ML estimates for possibly hypothetical materials

ML-DFT (r2SCAN) gives monoclinic RbYbP$_{4}$O$_{12}$ (P2$_{1}$/c) a cohesive energy of 5.4 eV/atom. ML-r2SCAN+rVV10 gives monoclinic C$_{10}$H$_{16}$ClNO (P2$_{1}$) a cohesive energy of 4.5 eV/atom. ML-DFT (r2SCAN) predicts that cubic TiTaCrMn (F$\bar{4}$3m) has a cohesive energy of 4.8 eV/atom. ML-r2SCAN+rVV10 predicts that tetragonal Ga$_{2}$Sb$_{2}$Te$_{5}$Cl$_{8}$ (I$\bar{4}$) has a cohesive energy of 2.9 eV/atom. ML-DFT (r2SCAN) gives monoclinic Zn$_{3}$MnVN$_{4}$ (C2) a cohesive energy of 3.9 eV/atom. ML-DFT (r2SCAN) gives orthorhombic Y$_{3}$IrC (Cmcm) a cohesive energy of 6.0 eV/atom. ML-DFT (r2SCAN) predicts that orthorhombic Nb$_{6}$Mo$_{5}$Al (Immm) has a cohesive energy of 6.0 eV/atom. ML-DFT (r2SCAN) gives monoclinic Sr$_{2}$Sc$_{2}$O$_{5}$ (P2/m) a cohesive energy of 6.3 eV/atom. ML-DFT (r2SCAN) gives monoclinic ordered Ga$_{0.5}$Al$_{0.5}$Mo$_{2}$ (C2/m) a cohesive energy of 5.0 eV/atom. ML-DFT (r2SCAN) predicts that rhombohedral Hf$_{3}$Zn$_{2}$ (R$\bar{3}$m) has a cohesive energy of 4.5 eV/atom. ML-DFT (r2SCAN) gives monoclinic Mg$_{2}$GaZnN$_{3}$ (P2$_{1}$/c) a cohesive energy of 3.8 eV/atom. ML-DFT (r2SCAN) predicts that orthorhombic NbPd$_{2}$Au (Pmmn) has a cohesive energy of 4.9 eV/atom.